# Predictions of a model fitted to DFT (not first-principles results)

Calculations on the neutral point defect V(P) in CuSi₂Ge₂Sb₃P₃Pd [Imm2, #44] (P-rich chemical potentials) with ML-r2SCAN yield a formation enthalpy of 1.44 eV. With ML-r2SCAN+U, we obtain for the neutral point defect V(O) in LiCrO(BiO₄) [P2₁/m, #11] (O-rich chemical potentials) a formation enthalpy of 2.63 eV. With ML-r2SCAN, we obtain for the neutral point defect V(Ba) in barium tin oxide [Amm2, #38] (Ba-rich chemical potentials) a formation enthalpy of 10.14 eV. Calculations on the neutral point defect V(S) in In₄SbS₈ [Cm, #8] (S-rich chemical potentials) with ML-r2SCAN+rVV10 yield a formation enthalpy of 0.15 eV. With ML-r2SCAN+U, we obtain for the neutral point defect V(Ti) in Sr₂LaTi₃O₉ [Cmmm, #65] (Ti-rich chemical potentials) a formation enthalpy of 3.37 eV. With ML-r2SCAN+D4, we obtain for the neutral point defect V(S) in bismuth trisulfide [R3̄m, #166] (S-rich chemical potentials) a formation enthalpy of 1.73 eV. With ML-r2SCAN+rVV10, we obtain for the neutral point defect V(Se) in AgZn₂ScSe₂Te₂ [Cm, #8] (Se-rich chemical potentials) a formation enthalpy of 2.61 eV. With ML-r2SCAN+rVV10, we obtain for the neutral point defect V(Sb) in MgSb₂Te₄ [C2/m, #12] (Sb-rich chemical potentials) a formation enthalpy of 1.36 eV. Calculations on the neutral point defect V(Y) in Y₄ZnAl [F4̄3m, #216] (Y-rich chemical potentials) with ML-r2SCAN yield a formation enthalpy of 1.53 eV. Calculations on a neutral Mg vacancy in Y3Mg3Ag2Au [P-62m] (Mg-rich) with ML-r2SCAN yield a formation enthalpy of 1.46 eV. Calculations on the neutral point defect V(Pd) in PdSb₃₂O₄₇ [P1, #1] (Pd-rich chemical potentials) with ML-r2SCAN+U yield a formation enthalpy of 1.28 eV. Calculations on a neutral Mg vacancy in Ba5Mg4Si4 [I4/m] (Mg-rich) with ML-r2SCAN yield a formation enthalpy of 0.98 eV. With ML-r2SCAN+U, we obtain for the neutral point defect V(O) in BaEr₂CoO₅ [Immm, #71] (O-rich chemical potentials) a formation enthalpy of 5.65 eV. With ML-r2SCAN, we obtain for the neutral point defect v(C) in V₆Cd₂Al₂C₃ [P3̄m1, #164] (C-rich chemical potentials) a formation enthalpy of 2.47 eV. Calculations on the neutral point defect V(Cu) in CsCuPd₂ [C2/m, #12] (Cu-rich chemical potentials) with ML-r2SCAN yield a formation enthalpy of 0.59 eV. Calculations on a neutral Pd vacancy in Mg8Pd2Sn [Imm2] (Pd-rich) with ML-r2SCAN yield a formation enthalpy of 2.12 eV. With ML-r2SCAN, we obtain for the neutral point defect V(N) in C₆H₃N₂SBr [P1̄, #2] (N-rich chemical potentials) a formation enthalpy of 1.23 eV. Calculations on the neutral point defect V(Ge) in Zr₂Ge [C2/m, #12] (Ge-rich chemical potentials) with ML-r2SCAN yield a formation enthalpy of 3.51 eV. With ML-r2SCAN, we obtain for the neutral point defect V(Eu) in Na₂Eu₂H₃F₃ [Imma, #74] (Eu-rich chemical potentials) a formation enthalpy of 2.35 eV. With ML-r2SCAN+rVV10, we obtain for the neutral point defect V(As) in Sr₃As₂S₆ [P2₁/c, #14] (As-rich chemical potentials) a formation enthalpy of 2.16 eV. Calculations on the neutral point defect V(Cd) in TbCdSn₂ [P4/mmm, #123] (Cd-rich chemical potentials) with ML-r2SCAN yield a formation enthalpy of 0.34 eV. With ML-r2SCAN, we obtain for a neutral O vacancy in RaTi6O13 [P-1] (O-rich) a formation enthalpy of 5.10 eV. Calculations on the neutral point defect V(Ca) in Ca₃SnO₄ [C2/m, #12] (Ca-rich chemical potentials) with ML-r2SCAN yield a formation enthalpy of 4.47 eV. Calculations on a neutral Y vacancy in Y3Ni4In2 [C2/m] (Y-rich) with ML-r2SCAN yield a formation enthalpy of 3.16 eV.